Surrogate-model predictions for materials that may not exist (not calculations):

[ML-r2SCAN meta-GGA] Ba₅Ca (space group Cmmm): longitudinal sound speed = 2.25 km/s
[ML-r²SCAN+rVV10] B20 PdGa(110)/orthorhombic Zr₃AlN(001): contact potential = 0.84 eV